crystal	symmetry	theory	remark	result
RhPb2 in contact with SiGe (110)	-	ML-r2SCAN with HSE06 band edges	this method failed a lab check	n-type Schottky barrier 0.76 eV
YC2 in contact with H-terminated diamond (111)	-	ML-DFT (r2SCAN)	-	interface energy 0.08 J/m2
TiGeSi	Cmcm	ML-DFT (r2SCAN)	-	Drude plasma frequency 3.07 eV
glassy (La2O3)0.463(Bi2O3)0.389(HfO2)0.148	-	ML-DFT (r2SCAN)	a learned potential made the glass	ε(0) 23.2
glassy Si0.55Sc0.45O1.25N0.35	-	an ML model of a learned potential	-	mass density 3.09 g/cm^3
Ir(001) on YAlO3(010) (orthorhombic perovskite structure)	-	ML-r2SCAN+rVV10	this method failed a lab check	interface separation energy 2.34 J/m2
monoclinic VNi6Mn2	C2/m	ML-DFT (r2SCAN)	-	predicted band gap 0.00 eV
Tl(0001) on BeAl2O4(101) (olivine structure)	-	ML-r2SCAN+rVV10 with HSE06 band edges	-	n-type Schottky barrier 4.35 eV
interface of In0.125Ga0.875As0.25Sb0.75 with GaAsSb (Sb fraction 0.8125) grown on InAs(110)	-	ML-HSE06 + spin-orbit coupling	this method failed a lab check	CBM of GaAs0.1875Sb0.8125 relative to In0.125Ga0.875As0.25Sb0.75 0.09 eV
IrSi (011) (MnP type) with a CuZn (110) overlayer	-	ML-r2SCAN+rVV10	this method failed a lab check	interface separation energy 2.81 J/m2
CdPb2O2Cl2 (2L)	-	ML-r2SCAN+rVV10	this method failed a lab check	separation energy per unit area 0.358 J/m2
rhombohedral Pt3O4	R-3m	ML-r2SCAN+rVV10	-	Drude plasma frequency 4.19 eV